Estimates from a network trained on simulations for possibly hypothetical materials.

When Pb2NiF6 (lead nickel fluoride) (I4/mmm) is calculated with ML-r2SCAN+U, the electron band mass is 0.96 m0.
We ran ML-r2SCAN+rVV10 on Ti–Y–Si–Hf–O–N glass (25.7 at.% Ti, 5.4 at.% Y, 4.7 at.% Si, 3.1 at.% Hf, 33 at.% O and 28.1 at.% N) (remark: a learned potential made the glass) and found that its Young's modulus of elasticity is 150 GPa.